# Surrogate-model predictions for known or invented materials (not calculations)

## OS bilayer
ML-r2SCAN+rVV10 results
remark: this method failed a lab check
work of adhesion (W$_{ad}$): 0.230 J m⁻²

## Pt$_2$Te$_3$ bilayer
ML-r2SCAN+rVV10 results
remark: this method failed a lab check
work of adhesion (W$_{ad}$): 0.532 J m⁻²

## CdIn$_2$Se$_4$ bilayer
ML-r2SCAN+rVV10 results
remark: this method failed a lab check
work of adhesion (W$_{ad}$): 0.307 J m⁻²

## BL TaSe$_2$Br$_2$ (SG #12)
ML-r2SCAN+rVV10 results
remark: this method failed a lab check
work of adhesion (W$_{ad}$): 0.231 J m⁻²

## BL WS$_2$ (SG #160)
ML-r2SCAN+rVV10 results
remark: this method failed a lab check
work of adhesion (W$_{ad}$): 0.344 J m⁻²

## bilayer Sb2S2O
ML-r2SCAN+rVV10 results
remark: this method failed a lab check
work of adhesion (W$_{ad}$): 0.352 J m⁻²

## CoSe$_2$Br bilayer
ML-r2SCAN+rVV10 results
remark: this method failed a lab check
work of adhesion (W$_{ad}$): 0.350 J m⁻²

## AgInP$_2$Se$_6$ bilayer
ML-r2SCAN+rVV10 results
remark: this method failed a lab check
work of adhesion (W$_{ad}$): 0.266 J m⁻²